A fitted model's guesses for materials that may not exist:

AlTe(001) [Pnnm], from the bulk band edges / ML-r2SCAN+rVV10 / electron affinity (EA) 3.71 eV
YAu4Al3 [R-3m] / ML-r2SCAN meta-GGA / interband part of Im ε(ω) at a photon energy of 0.75 eV 54
KP4O6At [P6/mmm] / ML-r2SCAN meta-GGA / r2SCAN-calculated gap in the absence of spin-orbit effects 3.24 eV
Ca3MgV12F32 [C2/m] / ML-HSE06 hybrid DFT / energy gain of the FM state over the most stable alternative spin configuration -46 meV per magnetic atom
Ba6NiPtAg [P-31c] / ML-r2SCAN meta-GGA / cohesive energy (E_coh) 3.07 eV per atom
RhSb2Pt3 [P4/mmm] / ML-r2SCAN meta-GGA / bulk modulus (K) 177 GPa
Cr2Se3P [P3m1] / ML-r2SCAN+rVV10 / slope of ln(magnetic moment) vs. ln(volume) 0.73
Sc2TePd10N [P3m1] / ML-r2SCAN meta-GGA / average imaginary part of the interband relative permittivity (800–2500 nm) 33.5
Cs3Tb3O8 [P-3m1] / ML-r2SCAN meta-GGA / cohesive energy (E_coh) 5.20 eV per atom
Co3MnO8 [P63mc] / ML-r2SCAN+U / largest site-resolved magnetic moment 2.67 μ_B
Li5Ba2Ni3In5O15 [Cm] / ML-r2SCAN meta-GGA / largest site-resolved magnetic moment 1.56 μ_B
SrCa4Mg7In4Ga4 [Cmme] / ML-r2SCAN meta-GGA / resistivity scaling figure of merit ρλ for the best axis 18.2 ×10⁻¹⁶ Ω m²
TbSn3Bi5 [P4/nmm] / ML-r2SCAN+rVV10 / DOS at the Fermi level (SOC included) 0.443 per eV per atom
Ti4CoRh3 [I4/mcm] / ML-r2SCAN meta-GGA / interband part of Im ε(ω) at a photon energy of 1.5 eV 22.8
Ra4Zr8Zn3GeN16 [P-4] / ML-r2SCAN shifted to the HSE06 gap / maximum theoretical PV efficiency for a 0.5-micrometer-thick absorber (direct absorption only) 16.6 %
Mg2CdGa4BiTe2I17 [I-42d] / ML-r2SCAN+rVV10 / elastic modulus c13 8 GPa